These calculated values have been blurred a little, so none is exact

According to approximate HSE06, an aluminum atom occupying a boron site next to a vacant boron site in bulk hexagonal BN (remark: Al_B–v_B(0) has rearranged away from the named sites) has a ε(0/-1) − E_V of 3.19 eV.
According to approximate HSE06, In on Hf's site next to a vacancy of O in monoclinic HfO2 has a transition level above valence band (-2/-3) of 5.75 eV.
At the approximate HSE06 level, a single Y atom replacing Ti directly beside N on the O sublattice in anatase TiO2 shows a +1/-2 thermodynamic level (from VBM) of 2.04 eV.
According to approximate HSE06, the nearest-neighbour pair of the H_i defect and Al substituting for Ge in quartz-type GeO2 (remark: the host may rearrange around Al_Ge–H_i(-2); at or just beyond a band edge in HSE06) has a (0/-2) level measured from the valence band maximum of 5.55 eV.